Estimates, from a fitted model

For each compound: ML-estimated formation enthalpy [eV/atom]; ML-estimated volume per atom [Å^3]; ML-estimated Debye θ [kelvin]; ML-estimated linear thermal expansion coefficient [10⁻⁶/K]; ML-estimated highest zone-centre phonon frequency [THz]
Sr6HfIr4GeO18: -2.3, 12.95, 348, 9.1, 23.2
Cl2 Lu1: -2.2, 25.1, 190, 22.5, 8.66
Br1 Er1 O1: -3.3, 20.0, 230, 16.7, 15.6
Ge2 Rb2 S5: -0.9, 28.5, 183, 24.2, 13.8
RbP3: -0.33, 29.1, 187, 29.9, 18.3
Hf2 O1: -1.9, 15.24, 370, 7.8, 12.7
F10 K2 Pd1 Zn2: -2.4, 14.04, 319, 19.5, 17.4
Ag1 Cl6 Cs2 La1: -2.2, 32.5, 158, 24.2, 8.34
Ge0.1991Sn0.7965Te: -0.31, 30.9, 183, 17.8, 2.89
RuO1.8Ge0.2: -1.2, 10.36, 504, 7.3, 22.1
As3 Eu1 Fe2: -0.63, 18.73, 276, 17.5, 8.13
Cd7Sb6Te3S19: -0.40, 24.9, 199, 14.7, 10.1
Co3 Ta2: -0.24, 13.29, 323, 8.9, 9.63
P8 Ru21: -0.36, 13.27, 353, 8.8, 13.1
Br1 O1 Tb1: -3.3, 20.0, 239, 17.3, 14.8
Nb8.55Ni4.45: -0.15, 15.59, 359, 9.1, 9.44